Q: What does ML-r²SCAN, quasi-harmonic to first order give for MoBi2O6 (Cmce)?
A: The αV/3 at room temperature (r2SCAN) is 12 10⁻⁶/K.